Formula	Symmetry	Theory	Absorption of a small sphere in water (400 to 700 nm) [μm²/μm³]
La$_{4}$AlTe$_{2}$S	P2/m	ML-r2SCAN+rVV10	20.2